# ML estimates for real and hypothetical materials

When K6SbF12 (space group R-3) is calculated with ML-r2SCAN shifted to the HSE06 gap, the long-wavelength refractive index is 1.399.